## CaMg<sub>2</sub>F<sub>6</sub> (P4<sub>2</sub>/mnm, #136)
ML-r2SCAN results
remark: without LO-TO splitting
top zone-centre optical mode: 552 1/cm

## Mg<sub>6</sub>Zn<sub>14</sub>Bi<sub>3</sub> (R-3m, #166)
ML-r2SCAN results
unscreened plasma frequency: 4.6 eV

## CdGeTe<sub>3</sub> (10-1) surface (P-1, #2)
an ML model of the study of adsorption in HSE06+D4 (starting from r²SCAN's structures) results
energy of adsorption of CO from the D4-corrected HSE06 hybrid functional: -0.2 eV

## BaO<sub>2</sub>F (C2/c, #15)
ML-HSE06 results
predicted band gap: 2.2 eV

## Rb<sub>2</sub>SrCl<sub>4</sub> (I4/mmm, #139)
ML-r²SCAN+U+rVV10 results
bulk elastic modulus: 20 GPa

## copper cadmium germanium selenide (I-42m, #121), Sn on the Ge site (Sn<sub>Ge</sub>)
ML-r²SCAN with HSE06 band edges results
remark: further charges may be stable
trap level E<sub>t</sub> − E<sub>v</sub> (0/-): 1.2 eV

## InAs0.25P0.75/In0.5625Al0.4375P on GaAs(001)
ML-HSE06 + spin-orbit coupling results
remark: this method failed a lab check
conduction band discontinuity ΔE<sub>c</sub> (positive if higher in In<sub>0.5625</sub>Al<sub>0.4375</sub>P): 0.5 eV

## KLaS<sub>2</sub>(10-14) [R-3m]/SrCN<sub>2</sub>(01-12) [R-3m] interface
ML-r²SCAN+rVV10 with HSE06 band edges results
valence band discontinuity ΔE<sub>v</sub> (positive if higher in KLaS<sub>2</sub>): 0.1 eV

## RbFr2(SH)3 (P21/m)
ML-HSE06 results
predicted band gap: 4.0 eV

## CoGe<sub>6</sub>Cl<sub>15</sub> (Im-3m, #229)
ML-r2SCAN results
m<sub>e</sub>*: 2.3 m0

## Zn<sub>30</sub>PdTe<sub>24</sub>S<sub>5</sub> (C2, #5)
ML-HSEsol results
formation enthalpy: -0.6 eV/atom

## Pt<sub>2</sub>SiS<sub>6</sub> (P-3c1, #165), Si vacancy (V<sub>Si</sub>), growth conditions most conducive to defect formation
ML-r²SCAN+rVV10 with HSE06 band edges results
remark: further charges may be stable
ΔH<sub>f</sub> (E<sub>F</sub> = E<sub>VBM</sub> + E<sub>g</sub>/2): 2.5 eV

## Te<sub>3</sub>Mo<sub>9</sub>Pt<sub>2</sub>Se<sub>6</sub>S (Imm2, #44)
ML-HSE06 results
predicted band gap: 0.1 eV

## Mg<sub>16</sub>CuGe<sub>16</sub>Rh<sub>31</sub> (P2, #3)
ML-HSEsol results
formation enthalpy: -0.7 eV/atom

## Ge/Al0.6875Ga0.3125P0.875Sb0.125 on Al0.625Ga0.375As(110)
ML-HSE06 + spin-orbit coupling results
remark: this method failed a lab check
valence band discontinuity ΔE<sub>v</sub> (positive if higher in Ge): 1.0 eV

## Ta<sub>2</sub>Se contact to 1L-ZrS<sub>2</sub>
ML-r²SCAN+rVV10 with HSE06 band edges results
remark: this method failed a lab check
n-type Schottky barrier: 0.3 eV

## TiS<sub>2</sub> contact to 1L-SnO
ML-r²SCAN+rVV10 with HSE06 band edges results
remark: this method failed a lab check
n-type Schottky barrier: 3.2 eV

## BaAu<sub>6</sub>Sb<sub>4</sub> (10-10) surface (P-6, #174)
ML-r2SCAN results
work function: 4.2 eV

## PdHfF<sub>6</sub> (Fm-3m, #225)
ML-HSE06 results
electronic part of the relative permittivity (ε<sub>el</sub>): 2.1

## Nd<sub>2</sub>Co<sub>15</sub>Ga<sub>2</sub> (R-3m, #166)
ML-r2SCAN results
unscreened plasma frequency: 3.2 eV

## Ru<sub>2</sub>SiO<sub>6</sub> (P2<sub>1</sub>, #4)
ML-r2SCAN results
formation enthalpy: -1.7 eV/atom

## MgNiAs (F-43m, #216), Mg and As on each other's sites, charge: 0
ML-r2SCAN results
total energy change on exchanging the positions of two nearby atoms: 2.2 eV

## amorphous Mg76Sn20Ni4 oxide
ML-r²SCAN+rVV10 results
remark: a learned potential made the glass
formation energy E<sub>f</sub>: -2.5 eV/atom

## amorphous Y80B10Zr10 oxynitride with 38% N
ML-r²SCAN+rVV10 results
remark: a learned potential made the glass
E-modulus: 107 GPa

## Sc<sub>4</sub>Se<sub>3</sub>SI<sub>4</sub> (001) surface (P2<sub>1</sub>/m, #11)
ML-r²SCAN+D4 results
surface energy σ: 0.1 J/m²

## Zr<sub>3</sub>Cu<sub>4</sub>Si<sub>2</sub> on H-terminated diamond(111)
ML-r²SCAN with HSE06 band edges results
remark: this method failed a lab check
n-type Schottky barrier: 4.7 eV

## Sc<sub>3</sub>V<sub>2</sub>SbSiO<sub>13</sub> (P3, #143)
ML-r2SCAN results
predicted band gap: 1.1 eV

## AlAs0.75P0.25/Si0.46875Ge0.53125 on Ge(110)
ML-HSE06 + spin-orbit coupling results
remark: this method failed a lab check
valence band discontinuity ΔE<sub>v</sub> (positive if higher in AlAs<sub>0.75</sub>P<sub>0.25</sub>): -1.0 eV

## SbZr/a-Al<sub>2</sub>O<sub>3</sub> interface
ML-r2SCAN results
remark: a learned potential made the glass; this method failed a lab check
EWF: 4.0 eV

## HfO<sub>2</sub>(100) [Pca2<sub>1</sub>]/SrCaSi(100) [Pnma] interface, coincidence cell 2
ML-r²SCAN+rVV10 with HSE06 band edges results
valence band discontinuity ΔE<sub>v</sub> (positive if higher in HfO<sub>2</sub>): -4.9 eV

## EuIn5 (Cmmm)
ML-r2SCAN results
unscreened plasma frequency: 4.9 eV

## amorphous As–Te–Se (13 at.% As, 29 at.% Te and 58 at.% Se)
ML-r²SCAN+rVV10 results
remark: a learned potential made the glass
mass density: 4.8 g/cm³